# Values estimated by a neural network for possibly hypothetical materials (not simulated directly)

formula & symmetry & method & estimated energy band gap [eV] \\
\hline
Tl$_2$ThSe$_3$ & C2/m, #12 & ML-rev-vdW-DF2 & 1.6 \\
ZnW2B6 & P63/mmc & ML-DFT (r2SCAN) & 0.0 \\
Al$_2$Te$_2$S & Cmc2$_1$, #36 & ML-r2SCAN+rVV10 & 2.3 \\
InNi$_5$Pd$_2$Se$_4$ & P4/mmm, #123 & ML-DFT (r2SCAN) & 0.0 \\
Rb$_2$Na$_4$Ca$_9$Zn$_6$P$_{12}$ & P-3m1, #164 & ML-r2SCAN+rVV10 & 0.7 \\
Ti2PdAl3 & P63/mmc & ML-DFT (r2SCAN) & 0.0 \\
Ti$_9$H$_{10}$N$_4$O$_3$ & P-1, #2 & ML-r2SCAN+rVV10 & 0.0 \\
Co$_2$Pt$_2$O$_7$ & Fd-3m, #227 & ML-r2SCAN+U & 0.0 \\
Zn$_2$SiP$_2$ & I-42d, #122 & ML-DFT (r2SCAN) & 0.4 \\
Ca$_3$Sc$_2$Ga$_7$ & R-3m, #166 & ML-DFT (r2SCAN) & 0.0 \\
BaLa$_7$Co$_{21}$Pt$_{17}$Au$_2$ & R-3m, #166 & ML-DFT (r2SCAN) & 0.0 \\
Mg2Ni2Zn & Immm & ML-DFT (r2SCAN) & 0.0 \\